Estimates from a network trained on simulations (not calculations)

ML-DFT (r2SCAN) predicts that the (11-3) surface of Ac7Sb9O24 (P-1) has a surface energy of 0.5 J/m2.